# Approximate values from a learned model

Calculations on the (20-1) surface of Sr3La2Sc2ZnO10 (space group C2/m) with ML-DFT (r2SCAN) yield a valence band maximum below the vacuum level of 4.99 eV. With ML-DFT (r2SCAN), we obtain for a (001)-oriented K2GeIn2O6 surface (space group Cmcm) a valence band maximum below the vacuum level of 3.00 eV.